Surrogate-model predictions

- film of Na(100) [Im-3m] on CoPt(001) [P4/mmm]: ML-r2SCAN+rVV10 separation work 1.98 J/m^2
- P63/mmc C(0001) on R-3m Bi4Te3(10-14): ML-r2SCAN+rVV10 (remark: this method failed a lab check: work of separation) separation work 0.26 J/m^2
- film of CrSb(10-10) [P63/mmc] on HfSi2(021) [Cmcm]: ML-r2SCAN+rVV10 separation work 1.98 J/m^2
- Re(0001) bonded to Sn-terminated SrSnO3(010): ML-r2SCAN+rVV10 (remark: this method failed a lab check: a work of adhesion's change between two substrates) ideal work of separation (W_sep) 2.36 J/m^2
- Sc(0001) bonded to Nb2O5(100): ML-r2SCAN+rVV10 (remark: this method failed a lab check: a work of adhesion's change between two substrates) ideal work of separation (W_sep) 5.75 J/m^2
- film of GeO2(10-10) [P3121] on SnSe(100) [Pnma]: ML-r2SCAN+rVV10 separation work 1.02 J/m^2
- film of MgPd(100) [Pm-3m] on ScTaO4(110) [P2/c]: ML-r2SCAN+rVV10 (remark: this method failed a lab check: work of separation) separation work 1.05 J/m^2
- film of Pd(110) [Fm-3m] on Cu(100) [Fm-3m]: ML-r2SCAN+rVV10 separation work 3.41 J/m^2
- film of Nb3B4(001) [Immm] on Ni3Sn4(20-1) [C2/m]: ML-r2SCAN+rVV10 separation work 3.72 J/m^2
- film of Nb3Au(110) [Pm-3n] on HgCdTe2(100) [P-4m2] [zincblende (110)]: ML-r2SCAN+rVV10 (remark: this method failed a lab check: work of separation) separation work 2.36 J/m^2
- Ga(010) bonded to Ta-terminated ε-TaN-structured TaN(0001): ML-r2SCAN+rVV10 (remark: this method has passed no lab check, and failed one on pairs that react) ideal work of separation (W_sep) 4.15 J/m^2
- Ca(001) bonded to B-terminated ScB2(11−21): ML-r2SCAN+rVV10 (remark: this method has passed no lab check, and failed one on pairs that react) ideal work of separation (W_sep) 2.56 J/m^2
- P63/mmc Cr2AlC(0001) on F-43m InP(110): ML-r2SCAN+rVV10 (remark: this method failed a lab check: work of separation) separation work 3.08 J/m^2
- Fm-3m NaCl(100) on Pm-3m KZnF3(100): ML-r2SCAN+rVV10 separation work 0.86 J/m^2
- film of FeB(210) [Pnma] on HoHg(110) [Pm-3m]: ML-r2SCAN+rVV10 separation work 2.67 J/m^2
- film of CuI(0001)B [P63mc] on Bi2Te3(0001) [R-3m]: ML-r2SCAN+rVV10 separation work 0.22 J/m^2